At the ML-r²SCAN level, rhombohedral KYS2 (space group R-3m, No. 166) shows a static k value of 11.0.
At the ML-r²SCAN+rVV10 level, a film of orthorhombic SiS2(110) on rhombohedral BaTiF6(01-12) (remark: this method failed a lab check) shows an ideal work of separation of 0.17 J/m^2.
According to ML-HSE06, glassy Ge8As19Sb17Te33Se23 (at.%) (remark: a learned potential made the glass) has a predicted E_g (without band tails) of 1.57 eV.
At the ML-r²SCAN+rVV10, without spin-orbit coupling, over all directions level, orthorhombic Sr3Y4Sc2Se12 (space group Pnma, No. 62) shows a CBM effective mass of 0.79 m_0.
At the ML-r²SCAN+rVV10 level, glassy HfO2–SiO2–Ga2O3 (50 mol% HfO2, 45.8 mol% SiO2, 4.2 mol% Ga2O3) (remark: a learned potential made the glass) shows an E-modulus of 96 GPa.
At the ML-r²SCAN+rVV10 level, TiTe2/h-BN monolayer shows a work per unit area to rigidly separate the interface of 0.25 J/m^2.
At the ML-r²SCAN level, GeTeSe (space group Pna21) shows a static k value of 10.9.
According to ML-r²SCAN, quasi-harmonic to first order, orthorhombic Al2S (space group Cmc21, No. 36) has a r²SCAN orientation-averaged coefficient of linear thermal expansion at 300 K of 12.9 10⁻⁶/K.
At the ML-r²SCAN+rVV10 level, a film of cubic AcH2(111) on orthorhombic Si2N2O(010) (remark: this method failed a lab check) shows an ideal work of separation of 2.36 J/m^2.
According to ML-r²SCAN, the Zr_Tl + Tl_Zr antisite pair in tetragonal Zr3TlC (space group P4/mmm, No. 123) (charge: 0) has a formation energy of a close antisite pair of 3.03 eV.
At the ML-r²SCAN+rVV10 level, a (130)-oriented orthorhombic Cd2GaSbS2 surface (space group Cmc21, No. 36) shows an ionization potential (IP) of 5.43 eV.
According to ML-HSE06 with spin–orbit coupling, In0.3125Ga0.6875As0.4375P0.5625/In0.75Al0.25As0.5625P0.4375, strained to In0.232Ga0.768As (001) (remark: this method failed a lab check) has an electron barrier from In0.3125Ga0.6875As0.4375P0.5625 into In0.75Al0.25As0.5625P0.4375 of -0.02 eV.